Estimated by a model fitted to DFT

[estimated r²SCAN+rVV10] AuI(001) on SrZn2P2(0001): ideal work of separation = 0.3 J m-2
[estimated r²SCAN+rVV10] Im-3m Li(110) on Im-3m Ir3Ge7(100): ideal work of separation = 2.2 J m-2
[estimated r²SCAN+rVV10] PdCoO2(01-12) on CaMg2As2(10-11) (remark: this method failed a lab check: work of separation): ideal work of separation = 1 J m-2
[estimated r²SCAN+rVV10] BaPd(111) on Ag3Sn(001): ideal work of separation = 1.5 J m-2
[estimated r²SCAN+rVV10] hexagonal NbN(10-12) on InSb(100) (remark: this method failed a lab check: work of separation): ideal work of separation = 2.4 J m-2
[estimated r²SCAN+rVV10] Pd4S(100) on PrB6(111): ideal work of separation = 3.1 J m-2
[estimated r²SCAN+rVV10] Ti3Ge(110) on Pt2B(0001): ideal work of separation = 4.3 J m-2
[estimated r²SCAN+rVV10] AlInP2(100) [zincblende (110)] on Bi2GeO5(100): ideal work of separation = 1.8 J m-2
[estimated r²SCAN+rVV10] Ti3B4(001) on Hf3AlN(010): ideal work of separation = 4 J m-2
[estimated r²SCAN+rVV10] AuSn4(001) on RuSb2(110) (remark: this method failed a lab check: work of separation): ideal work of separation = 1.2 J m-2
[estimated r²SCAN+rVV10] NbAu2(10-10) on K2PtCl6(110) (remark: this method failed a lab check: work of separation): ideal work of separation = 1.9 J m-2
[estimated r²SCAN+rVV10] Bi(01-12) on BaMgF4(010) (remark: this method failed a lab check: work of separation): ideal work of separation = 0.2 J m-2
[estimated r²SCAN+rVV10] NbIr(110) on BaPd(010): ideal work of separation = 2 J m-2
[estimated r²SCAN+rVV10] La2SiO5(010) on KO(010): ideal work of separation = 0.8 J m-2
[estimated r²SCAN+rVV10] SrMg2Bi2(0001) on trigonal SiO2(01-11): ideal work of separation = 1.6 J m-2
[estimated r²SCAN+rVV10] Au(100) on NaRhO2(10-14) (remark: this method failed a lab check: work of separation): ideal work of separation = 1.3 J m-2
[estimated r²SCAN+rVV10] MgAl2Se4(0001) on Bi2Te3(0001): ideal work of separation = 0.2 J m-2
[estimated r²SCAN+rVV10] InP(110) on BiSe2(100): ideal work of separation = 0.9 J m-2
[estimated r²SCAN+rVV10] I4/mmm Sr2TiO4(001) on F-43m GaP(100): ideal work of separation = 1.3 J m-2
[estimated r²SCAN+rVV10] MgAg(100) on RbPrSe2(10-11) (remark: this method failed a lab check: work of separation): ideal work of separation = 0.5 J m-2
[estimated r²SCAN+rVV10] Gd2BiO2(103) on Mg3Sb2(0001) (remark: this method failed a lab check: work of separation): ideal work of separation = 1.1 J m-2
[estimated r²SCAN+rVV10] PrMg(111) on Sc2C(0001): ideal work of separation = 1.9 J m-2
[estimated r²SCAN+rVV10] I-42d CuGaSe2(101) on I-42d ZnSiAs2(101): ideal work of separation = 0.6 J m-2
[estimated r²SCAN+rVV10] NdPt2(111) on CaAg(010): ideal work of separation = 2.1 J m-2